crystal	space group	method	ΔE to next CB [eV]
Cu₂OCl₂	R3̄m	ML-r2SCAN+rVV10	0.08
KSbH₂Cl₈	P1̄	ML-r2SCAN+rVV10	2.60
Tl₂CdSiTe₄	I4̄2m	ML-r2SCAN+rVV10	1.21
Ba5Sb3Cl	P63/mcm	ML-r2SCAN+rVV10	0.03